Values estimated by a neural network for real and hypothetical materials

ML-r²SCAN predicts that DyGa16Hf15 (Im-3m) has a ΔH_f of -0.45 eV per atom.
ML-r²SCAN gives Fe20In2Ta12Ti3 (R-3m) a ΔH_f of -0.08 eV per atom.